{"compound": "La3NbO7", "space_group": "C222_1, orthorhombic", "method": "ML-HSE06", "electronic polarisability [Å³ per formula unit]": 20.8}